Machine-learning estimates, not calculations

α-Al2O3, Be on Al's site next to Fe on Al's site | ML-HSE06 | binding energy for Be_Al(0) + Fe_Al(0) → Be_Al–Fe_Al(0) 0.75 eV
4H-SiC, C at a Si site beside As on the C site | surrogate HSE06 (remark: shallow levels aren't counted) | 0/-1 ionization level above the VBM 3.04 eV
ferroelectric orthorhombic HfO2, nearest-neighbor pair of Sr at a Hf site and a Ni_Hf substitution | ML-HSE06 | binding energy (positive if they attract) (Ni_Hf(0) + Sr_Hf(-1) → Ni_Hf–Sr_Hf(-1)) 1.19 eV
ZnO (space group P63mc), migration of interstitial titanium, wurtzite, charge +4 | surrogate r2SCAN | migration barrier 1.46 eV
monoclinic ZrO2 (space group P21/c), S on O's site next to Sc on Zr's site | ML-HSE06 | binding energy of the complex formed via S_O(+4) + Sc_Zr(-1) → S_O–Sc_Zr(+3) 1.46 eV
zinc-blende SiGe, nearest-neighbor pair of a Li_i interstitial and a V_Ge vacancy, an ordered alloy | ML-predicted HSE06 (remark: shallow levels aren't counted) | E(0/-1) − E_VBM 0.35 eV
Ge (space group Fd-3m), +1 state of mobile interstitial Sb, diamond-cubic | ML-predicted r2SCAN | migration barrier 0.91 eV
ZnTe (space group F-43m), Mg interstitial in charge state +2, zinc-blende | ML-predicted HSE06 | migration barrier 0.73 eV
rutile GeO2, Cd on Ge's site next to Ga on Ge's site | surrogate HSE06 (remark: shallow levels aren't counted) | transition level for -2/-3 relative to the VBM 1.84 eV
diamond (C), interstitial N next to interstitial Ni | ML-HSE06 | binding energy (Fermi level at mid-gap) 2.44 eV
rock-salt MgO, substitutional C on the O site adjacent to substitutional P on the Mg site | ML-estimated HSE06 | equilibrium binding energy at the conduction band's bottom 1.34 eV
c-BN, vacancy on the B sublattice and the F_N substitutional defect side by side | ML-HSE06 | binding energy (positive if they attract) (between neutral defects) 7.46 eV
zinc-blende GaAs (space group F-43m), Sr on Ga's site next to Sr on Ga's site | ML-HSE06 (remark: shallow levels aren't counted) | ε(-1/-2) referenced to the valence band edge 0.5 eV
wurtzite GaN, As at a site normally held by Ga with Ti on the Ga sublattice as its nearest neighbour | ML-estimated HSE06 (remark: shallow levels aren't counted) | transition level for +1/0 relative to the VBM 2.82 eV
α-quartz SiO2 (space group P3221), V_Si-F_i complex | ML-HSE06 | binding energy (positive if they attract) (v_Si(-4) + F_i(-1) → v_Si–F_i(-5)) -1.56 eV
α-BeO, nearest-neighbor pair of sulfur in place of one oxygen atom and boron substituting for beryllium | surrogate HSE06 | binding energy associated with B_Be(-1) + S_O(0) → B_Be–S_O(-1) 1.58 eV
beta-Si3N4 (space group P63/m), tin substituting for silicon paired with a Zr_Si substitution | ML-estimated HSE06 (remark: shallow levels aren't counted) | +1/0 level, VBM-referenced 0 eV
diamond cubic Si (space group Fd-3m), complex of the Mn_i defect and the O_Si substitutional defect at nearest-neighbour separation | ML-HSE06 (remark: shallow levels aren't counted) | E(+1/0) − E_VBM 0.89 eV
Hf0.5Zr0.5O2 in hafnia's polar orthorhombic form, with Hf and Zr in alternate (001) planes, single Ge atom replacing Hf with the Li_i defect as its nearest neighbour | surrogate HSE06 | E_B (neutral) 1.43 eV
wurtzite AlN, C in place of one N atom next to Fe substituting for Al | ML-estimated HSE06 | binding energy (positive if they attract) (C_N(+1) + Fe_Al(0) → C_N–Fe_Al(+1)) 0.87 eV
β-Ga2O3, Ta_Ga-Te_O pair | estimated HSE06 | reaction energy gain for Ta_Ga(+2) + Te_O(+2) → Ta_Ga–Te_O(+4) -1.03 eV
molybdenite (MoS2) (space group P63/mmc), interstitial F atom and O occupying one S site side by side | ML-estimated HSE06 | charge-neutral pair binding energy 0.34 eV
YF3 (space group Pnma), mobile interstitial Br carrying total charge -1, orthorhombic | ML-r2SCAN | migration barrier 0.79 eV
2H-WSe2, single H interstitial with a single Ba atom replacing W as its nearest neighbour | estimated HSE06 | binding energy (positive if they attract) (Ba_W(-1) + H_i(+1) → Ba_W–H_i(0)) 1 eV